A fitted model's guesses for materials that may not exist

ML-r2SCAN with HSE06 band edges run on FLi5O16Si4Sm4 [I-4, tetragonal], Vac_F (remark: further charges may be stable; 4f levels left out) finished: E(0/-1) - E_VBM = 6.0 eV
ML-r2SCAN with HSE06 band edges run on lithium hexafluoroarsenate(V) (LiAsF6) [R-3, rhombohedral], Ge_As (remark: further charges may be stable) finished: E(0/-1) - E_VBM = 3.6 eV
ML-HSE06 hybrid DFT run on AlCuP2S6 [R3, rhombohedral], Cu_Al (remark: further charges may be stable) finished: E(0/-1) - E_VBM = 0.7 eV
ML-HSE06 hybrid DFT run on Na3O3Sb [I-43m, cubic], F_O (remark: further charges may be stable) finished: E(0/-1) - E_VBM = 2.9 eV